Machine-learning estimates, not calculations

Crystal, Functional, Remark, Result
HfW2 (100) [Fd-3m] grown on CaMoO4 (001) [I41/a], surrogate r²SCAN+rVV10, this method failed a lab check: work of separation, ideal work of separation (W_sep) 2.8 J/m²
C2/c Y2GeO5(10-1) on R-3m BaNiF6(11-20), surrogate r²SCAN+rVV10, -, ideal work of separation (W_sep) 0.9 J/m²
Ta2C (01−12)–Mg (0001) interface, surrogate r²SCAN+rVV10, "this method has passed no lab check, and failed one on pairs that react", separation work 2.6 J/m²
ZnWO4 (010)–NiAl (110) interface, surrogate r²SCAN+rVV10, this method failed a lab check: a work of adhesion's change between two substrates, separation work 1 J/m²